ML-r2SCAN shifted to the HSE06 gap gives CsNaSnSi5As6 (space group P21/m, no. 11) an onset of direct absorption at 1 per μm of 2.06 eV.
ML-hybrid DFT (HSE06) gives PdC6N4H8F6 (space group Cmmm, no. 65) a predicted band gap with spin-orbit coupling of 3.85 eV.
ML-r2SCAN+U predicts that Ra4FeCrO8 (space group Cmmm, no. 65) has a vibrational free energy (50 K) of 47.5 meV/atom.
ML-hybrid DFT (HSE06) predicts that Pb4Ga4GeO12 (space group P-421c, no. 114) has a predicted least direct gap with spin-orbit coupling of 3.77 eV.
ML-DFT (r2SCAN) gives CePtGe (space group P63mc, no. 186) a resistivity times mean free path along worst axis of 35.8 ×10⁻¹⁶ Ω m².
ML-DFT (r2SCAN) predicts that B22Ba10Co68 metallic glass (remark: a learned potential made the glass) has a mean coordination of 11.1.
ML-DFT (r2SCAN) gives Y5Zn4Ga (space group P4/mmm) a cohesive energy of 3.37 eV/atom.
ML-DFT (r2SCAN) predicts that Sc5Ir6Al (space group Immm, no. 71) has a reflectance (dip in reflectance) of 30.3 %.
ML-r2SCAN+U and HSE06 gives Co(SeO4)F (space group P-1, no. 2) a strongest infrared line's intensity of 1065 km/mol.
ML-DFT (r2SCAN) gives Mg2C (space group Fm-3m, no. 225) (for T = 300 K) a lattice thermal diffusivity of 10.8 mm²/s.
ML-DFT (r2SCAN) predicts that Cs3YBiGa (space group Pmmm, no. 47) has a net magnetic moment of 0.000 μB per atom.
ML-DFT (r2SCAN) predicts that Ga4AgInO (space group Cmcm) has an interband ε2 (5 eV) of 3.33.
ML-DFT (r2SCAN) gives Li3In(LaO3)2 (space group C2, no. 5) a longitudinal sound speed of 5.24 km/s.
ML-DFT (r2SCAN) gives La3Cu2Ga9 (space group Immm, no. 71) a sunlight absorbed by an opaque piece of 37.9 %.
ML-DFT (r2SCAN) gives HoNiGe2 (space group Immm, no. 71) an interband ε2 (0.75 eV) of 30.2.
ML-r2SCAN+rVV10 predicts that Cd2SiS4 (space group P21/c, no. 14) has a vibrational free energy (600 K) of -135 meV/atom.